Estimates for ideal, clean interfaces

crystal  theory  remark  work of separation [J/m^2]
Pd2Si(11-21) on a NbSb2(10-1) substrate  ML-predicted r2SCAN+rVV10  -  1.64
Ir4Si5(001) on an AlNbO4(20-1) substrate  ML-predicted r2SCAN+rVV10  this method failed a lab check: work of separation  0.82
GaF3(0001) on an In4Sn3O12(001) substrate  ML-predicted r2SCAN+rVV10  -  1.39
Nb3Au(110) on a SiO2(001) (P4_12_12) substrate  ML-predicted r2SCAN+rVV10  this method failed a lab check: work of separation  2.82